Estimates, from a fitted model

# ML-estimated refractive index; ML-estimated bulk modulus B [GPa]; ML-estimated band gap [eV]; ML-estimated room-temperature thermal conductivity [W/(m K)]; ML-estimated enthalpy of formation [eV/atom]
CoTiH7 is 2.5, 69, 1.7, 4.98, 0.00
COSe is 1.7, 5.9, 5.0, 4.09, -0.38
Cs<sub>2</sub>H<sub>12</sub>O<sub>14</sub>S<sub>2</sub>Zn is 1.5, 19.4, 6.3, 0.80, -1.39
SrCdSiH2S5 is 2.1, 38.6, 3.4, 0.86, -1.02
Cd<sub>0.05</sub>Zn<sub>0.95</sub>S is 2.3, 76, 3.5, 9.4, -1.04
F<sub>6</sub>Rb<sub>2</sub>Ti is 1.5, 24.2, 5.9, 1.65, -3.44
CuEuH<sub>2</sub>MnO<sub>2</sub> is 2.4, 71, 1.6, 2.37, -1.48
CaO<sub>3</sub>Os is 2.8, 189, 0.22, 4.91, -2.03
Pb<sub>0.552</sub>Cd<sub>0.273</sub>Ca<sub>0.105</sub>Sr<sub>0.07</sub>F<sub>2</sub> is 1.7, 64, 5.5, 0.71, -2.68
rhombohedral CuCr<sub>0.94</sub>Mg<sub>0.06</sub>O<sub>2</sub> [R-3m, no. 166] is 2.5, 158, 3.2, 4.66, -1.76
Cu<sub>0.95</sub>Cd<sub>0.05</sub>B<sub>2</sub>O<sub>4</sub> is 1.8, 183, 3.8, 12.6, -2.22
In0.05Cu0.95Cl2 is 2.1, 16.4, 2.2, 1.69, -0.77
NiO<sub>4</sub>Rh<sub>2</sub> is 2.7, 190, 1.8, 7.5, -1.04
Mn<sub>5</sub>O<sub>5</sub>Zr is 2.5, 123, 1.4, 3.71, -2.05
monoclinic Sr<sub>2</sub>Lu<sub>0.11</sub>Co<sub>0.89</sub>Te<sub>0.9</sub>O<sub>6</sub> [C2/m, no. 12] is 1.9, 142, 3.1, 2.23, -2.36
EuCl2F8 is 1.5, 15.7, 3.5, 1.09, -1.86